These calculated values have been blurred a little, so none is exact.

For the grain boundary segregation energy per defect for a Σ11(332) grain boundary in Cu with C in hole 1 and O for its roomy atom, the approximate r2SCAN (Ansatz, on a learned potential's structure, coarse mesh) value is -0.79 eV.
With approximate r²SCAN, the migration barrier in all three dimensions for diffusion of oxygen-site sulfur via oxygen vacancies in corundum alumina (#167, doubly positive) is about 2.0 eV.
Next is the interface of In0.4375Al0.5625Sb with In0.5625Al0.4375As0.3125Sb0.6875 on a (001) In0.4375Al0.5625Sb substrate, where approximate HSE06+SOC puts the valence band step from In0.5625Al0.4375As0.3125Sb0.6875 to In0.4375Al0.5625Sb at -0.20 eV.
The approximate r2SCAN+rVV10 with HSE06 band edges number for the conduction band step from WSTe to SnO of the 2D heterostructure SnO/WSTe is 0.77 eV.
With approximate HSE06, the energy at the Ge site in bulk Si0.5Ge0.5 relative to the main interface site for Si0.5Ge0.5 on (001) Si with Sb substitution for either Ge or Si at the interface (impurity sheet density 1.69×10¹⁴ cm⁻²) (remark: the alloy is an ordered stand-in) is 0.1 eV.
We report the approximate r²SCAN impurity-vacancy binding energy (positive for attraction) for diffusion of tungsten-site tantalum via tungsten vacancies in bcc tungsten (#229) as 0.00 eV.
In approximate r2SCAN (VASP, on a learned potential's structure, cutoff ev: 450, grain ang: 16, mesh ang: 48, relaxed ang: 10), the grain boundary segregation energy per defect associated with the H-doped Ir Σ11(113) GB (interstitial site 1) is about -0.52 eV.
This section concerns the interface of Zn0.875Cd0.125Se with MgS0.875Se0.125 on a (001) GaAs substrate, whose valence band step from MgS0.875Se0.125 to Zn0.875Cd0.125Se in approximate HSE06+SOC is about 1.62 eV.
Q: What is the approximate HSE06 (+/0) defect level above the top of the valence band for a defect pair of an yttrium substitutional on aluminum and a carbon substitutional on aluminum in alpha-alumina? A: 4.5 eV.
When the LaSF(001)/Sb2S3(100) interface is treated with approximate r2SCAN+rVV10 with HSE06 band edges, the conduction band step from Sb2S3 to LaSF is -0.3 eV.
When a vacancy of O next to a vacancy of O in InGaZnO4 (P2/m, an ordered alloy) is treated with approximate HSE06, the complex binding energy for neutral defects (isolated defects minus complex) is 0.54 eV.
For the energy of segregation to the interface from within Si0.5Ge0.5 of Si0.5Ge0.5 on (110) Si with Te substitution for either Ge or Si at the interface (impurity sheet density 1.19×10¹⁴ cm⁻²) (remark: the alloy is an ordered stand-in), approximate r²SCAN yields 0.01 eV.
